Estimates, from a fitted model

For each compound: ML-estimated volume per atom V₀ [Å³]; ML-estimated formation enthalpy [eV/atom]; ML-estimated room-temperature thermal conductivity [W/(cm K)]
Er₂Al₁₀Ru₃, 16.36, -0.61, 0.17
Cu₀.₉Pd₀.₁, 12.14, -0.06, 2.2
Ti₃AlGa, 16.64, -0.41, 0.09
SrPr₂Te₄, 34.7, -1.75, 0.010
ZnH₄Br₂O₈, 11.66, -0.58, 0.012
OsMg₅, 19.90, -0.03, 0.15
Ba₄K₃Al₃I₂O₁₅, 16.89, -2.52, 0.011
Fe₃Bi₂Se₂, 20.0, -0.18, 0.016
Ba₃Sb₃BrO₁₀ (Pca2₁, no. 29), 16.87, -2.34, 0.018
NaMoAs₂O₈, 13.36, -1.70, 0.027
Ca₂FeBr₂O₂, 18.80, -2.44, 0.029
CsAl₀.₉₇In₀.₀₃As₃H₅O₁₂, 12.76, -1.65, 0.017
La₂HRuO₆ (P2₁/c, no. 14), 12.50, -2.53, 0.021
Ba₃Ru₂O₆.₉N₀.₁, 15.10, -2.25, 0.017
CeGe₇Au₃, 19.77, -0.27, 0.09
SrFe2Si2, 17.30, -0.37, 0.047
SnF₅ (P2₁/c, no. 14), 13.73, -2.30, 0.040
Bi13I0.85S16.15Br3, 26.1, -0.42, 0.0060
TaPd2Sn, 16.46, -0.46, 0.12
Sr2SnSe4 (Ama2), 30.0, -1.49, 0.009
K₂FeCdC₆N₆, 17.65, -0.11, 0.017
BaMn(AsO₄)₂, 13.89, -1.97, 0.024
KHo₂(TeO₃)₃F, 16.48, -2.30, 0.011
CaSi₉Ni (P6₃/mmc, no. 194), 17.15, -0.18, 0.15
DyAgSe₂, 24.8, -1.36, 0.009
AsCS₃ONF₆, 16.42, -1.16, 0.011
CdH5C5NBr2O (C2/c), 13.98, -0.27, 0.013
V₈H₄I₂SF₄, 13.93, -1.26, 0.019
BaOs₃, 20.6, 0.25, 0.09
CdCuGeH2O5, 10.99, -1.35, 0.030
Fe2PH4C10O7, 13.67, -0.58, 0.036
SrAsCO₄, 14.42, -2.06, 0.016